Estimates, from a fitted model

ML-estimated band gap [electron volts]:
CH5P2Ge0.94Sn0.06Br3 [#221], 2.50
ZnBaGeS4, 3.55
NbSr2PrO6, 3.81
O10N3Br5, 2.86
S0.9Se0.1O3, 5.51
Cd0.44Ca0.56O, 3.65
Ga3Na3Se8Ge, 2.56
FeAs0.82P1.18, 0.24
Mg0.3Ga1.7O3, 5.13
Cs4KLiGa2Br0.96F11.04, 6.78
Ga8Sr4N15, 2.72
MgGa0.9In0.1AlTe4 [#82], 1.95
NdNaOSe, 3.42
MoHgAl2S6, 2.20
IrCoNd2O6 [#14], 0.34
RbSbS3, 2.15
KPr0.9Sm0.1Te2 [#166], 2.11
MgBa2Br4Si4, 1.88
Rb2SnI5.4Br0.6, 1.29
Ce2ZrS5 [Pnma], 1.49
Cs2Te0.99Se0.01, 3.42
Ni2SbN3, 1.11
BaCu2Ge0.54Sn0.46Se4, 1.65
Pb3MgNb1.98Sb0.02O9 [#221], 3.46
BaSn0.94Al0.06O3 [#62], 3.44
Al0.0085In0.01Ga0.0015Sn1.01Te, 0.25
Ga3PrN4, 2.81
MoNiCa2O6 [#87], 1.98
YSe1.33S0.07H0.2, 2.05
Ca3.15Ce0.85Bi3, 0.24
Ba2SmGdSe5, 2.07
Mn0.08Zn0.92SiN2, 4.06